Rough figures, taken from calculations and perturbed at random

{"compound": "ZB gallium arsenide", "system": "Si–Zn defect pair (SiGa–ZnGa)", "method": "approximate HSE06", "binding energy (positive if they attract) (Fermi level at the conduction band's bottom) [eV]": 0.44}
{"compound": "baddeleyite (zirconia)", "system": "Si–O defect pair (Si_Zr–Oᵢ)", "method": "approximate HSE06", "remark": "the host may rearrange around Si_Zr–O_i(+2)", "binding energy (positive if they attract) (Si_Zr(0) + O_i(+2) → Si_Zr–O_i(+2)) [eV]": 1.5}
{"compound": "tungstenite (tungsten disulfide)", "space_group": "P6₃/mmc", "system": "N–vacancy defect pair (NS–VW)", "method": "approximate HSE06", "binding energy (positive if they attract) (N_S(-1) + v_W(-1) → N_S–v_W(-2)) [eV]": -0.2}
{"compound": "wurtzite zinc oxide", "system": "Sn–vacancy defect pair (SnZn–VZn)", "method": "approximate HSE06", "binding energy (positive if they attract) (Sn_Zn(+2) + v_Zn(-1) → Sn_Zn–v_Zn(+1)) [eV]": 1.35}
{"compound": "beta-gallium oxide", "space_group": "C2/m", "system": "N–vacancy defect pair (NO–VO)", "method": "approximate HSE06", "binding energy (positive if they attract) (Fermi level at the host's own trapped hole's level) [eV]": -2.71}
{"compound": "β-silicon nitride", "system": "C–Hf defect pair (CN–HfSi)", "method": "approximate HSE06", "binding energy (positive if they attract) (between neutral defects) [eV]": -0.57}
{"compound": "diamond-cubic germanium", "space_group": "Fd3̄m", "system": "In–In defect pair (InGe–InGe)", "method": "approximate HSE06", "binding energy (positive if they attract) (In_Ge(-1) + In_Ge(-1) + 2 h⁺ → In_Ge–In_Ge(0)) [eV]": 0.05}
{"compound": "ordered Hf₀.₅Zr₀.₅O₂", "space_group": "Pc", "system": "Sr–W defect pair (SrHf–WHf), an ordered alloy", "method": "approximate HSE06", "binding energy (positive if they attract) (Sr_Hf(-2) + W_Hf(+1) → Sr_Hf–W_Hf(-1)) [eV]": 0.49}
{"compound": "wurtzite gallium nitride", "space_group": "P6₃mc", "system": "C–Ge defect pair (CN–GeGa)", "method": "approximate HSE06", "remark": "the host may rearrange around C_N(+3)", "binding energy (positive if they attract) (Fermi level at the valence band's top) [eV]": -0.2}
{"compound": "4H-SiC", "space_group": "P63mc", "system": "As on Si's site next to interstitial N", "method": "approximate HSE06", "remark": "N_i can rearrange into a lower defect", "binding energy (positive if they attract) (Fermi level at the conduction band's bottom) [eV]": 0.68}
{"compound": "hexagonal La2O3", "space_group": "P-3m1", "system": "Ge on La's site next to interstitial O", "method": "approximate HSE06", "binding energy (positive if they attract) (Ge_La(+1) + O_i(-2) → Ge_La–O_i(-1)) [eV]": 1.11}
{"compound": "wurtzite aluminum nitride", "space_group": "P6₃mc", "system": "Zr–H defect pair (Zr_Al–Hᵢ)", "method": "approximate HSE06", "binding energy (positive if they attract) (Zr_Al(+1) + H_i(-1) → Zr_Al–H_i(0)) [eV]": 1.25}
{"compound": "carbon", "space_group": "Fd3̄m", "system": "B–N defect pair (BC–NC)", "method": "approximate HSE06", "binding energy (positive if they attract) (Fermi level at the conduction band's bottom) [eV]": 0.04}
{"compound": "o-hafnium oxide", "space_group": "Pca2₁", "system": "Mg–Sr defect pair (MgHf–SrHf)", "method": "approximate HSE06", "remark": "the host may rearrange around Mg_Hf–Sr_Hf(0); the host may rearrange around Mg_Hf(0)", "binding energy (positive if they attract) (between neutral defects) [eV]": 1.92}
{"compound": "tetragonal strontium titanate", "system": "F–Mg defect pair (FO–MgTi)", "method": "approximate HSE06", "remark": "sensitive to the host's soft mode; the perfect host can distort, which the reference lacks", "binding energy (positive if they attract) (F_O(+1) + Mg_Ti(-2) → F_O–Mg_Ti(-1)) [eV]": 0.4}
{"compound": "low quartz (silica)", "system": "C–Mg defect pair (CSi–MgSi)", "method": "approximate HSE06", "remark": "C_Si–Mg_Si can rearrange into a lower defect; the host may rearrange around Mg_Si(0)", "binding energy (positive if they attract) (C_Si(0) + Mg_Si(0) → C_Si–Mg_Si(0)) [eV]": 1.59}